Learned estimates of DFT results for materials that may not exist (not calculations)

Crystal	Functional	Remark	Result
AlAsSb (Sb content 81.25%)/In0.375Ga0.625As0.3125Sb0.6875 (substrate: In0.75Al0.25As(001))	ML-HSE06 + spin-orbit coupling	this method failed a lab check	conduction band offset ΔE_c (positive if lower in AlAs0.1875Sb0.8125) -0.62 eV
Hg0.25Zn0.6875Cd0.0625S0.5Se0.5/GaAsSb (Sb content 50%) (substrate: GaAs0.25Sb0.75(001))	ML-HSE06 + spin-orbit coupling	this method failed a lab check	conduction band offset ΔE_c (positive if lower in Hg0.25Zn0.6875Cd0.0625S0.5Se0.5) 0.25 eV
SiGe (Ge content 18.75%)/GeSn (Sn content 12.5%) (substrate: Si0.3125Ge0.6875(001))	ML-HSE06 + spin-orbit coupling	this method failed a lab check	conduction band offset ΔE_c (positive if lower in Si0.8125Ge0.1875) 0.48 eV
In0.3125Al0.6875As0.0625P0.9375/InGaAs (In content 43.75%) (substrate: Al0.8125Ga0.1875As(001))	ML-HSE06 + spin-orbit coupling	this method failed a lab check	conduction band offset ΔE_c (positive if lower in In0.3125Al0.6875As0.0625P0.9375) -0.37 eV
SiGe (Ge content 25%)/Si0.25Ge0.6875Sn0.0625 (substrate: GaAs(001))	ML-HSE06 + spin-orbit coupling	this method failed a lab check	conduction band offset ΔE_c (positive if lower in Si0.75Ge0.25) 0.52 eV
In0.1875Al0.8125As0.3125P0.6875/In0.125Al0.875As0.4375P0.5625 (substrate: GaP0.25Sb0.75(001))	ML-HSE06 + spin-orbit coupling	this method failed a lab check	conduction band offset ΔE_c (positive if lower in In0.1875Al0.8125As0.3125P0.6875) 0.01 eV
In0.0625Al0.9375As/In0.0625Ga0.9375As on GaAs(001)	ML-HSE06 + spin-orbit coupling	this method failed a lab check	conduction band offset ΔE_c (positive if lower in In0.0625Al0.9375As) -0.21 eV
InAlAs (In content 6.25%)/InGaP (In content 25%) (substrate: GaAs(001))	ML-HSE06 + spin-orbit coupling	this method failed a lab check	conduction band offset ΔE_c (positive if lower in In0.0625Al0.9375As) 0.10 eV